Properties predicted by machine learning for known or invented materials (not simulated directly):

We ran ML-r²SCAN on the (113) face of tetragonal AlGe4Hf2 (P-4m2) and found that its vacuum work function is 4.37 eV.